Estimated by a model fitted to DFT

surrogate r2SCAN+rVV10 predicts that trigonal MgI2(0001) with a hexagonal Tm(10-10) overlayer (remark: this method failed a lab check: work of separation) has a work of separation of 0.58 J/m².
surrogate r2SCAN+rVV10 predicts that monoclinic Ga2S3(010) with a bct In(101) overlayer (remark: this method failed a lab check: work of separation) has a work of separation of 0.62 J/m².
surrogate r2SCAN+rVV10 gives tetragonal ScVO4(101) with a tetragonal Zr3Te(110) overlayer (remark: this method failed a lab check: work of separation) a work of separation of 2.88 J/m².
surrogate r2SCAN+rVV10 gives cubic CuI(100) with a face-centered cubic Rh(100) overlayer (remark: this method failed a lab check: work of separation) a work of separation of 1.95 J/m².
surrogate r2SCAN+rVV10 gives hexagonal NiAs(10-11) with a trigonal TiSe2(0001) overlayer a work of separation of 1.02 J/m².
surrogate r2SCAN+rVV10 gives tetragonal Ba3TiS5(001) with an orthorhombic Sb2Se3(100) overlayer a work of separation of 0.51 J/m².
surrogate r2SCAN+rVV10 predicts that Cu3Au-type VIr3(111) with a monoclinic MoO2(100) overlayer has a work of separation of 2.77 J/m².
surrogate r2SCAN+rVV10 gives bct In(101) with a cubic CoSi2(111) overlayer a work of separation of 1.69 J/m².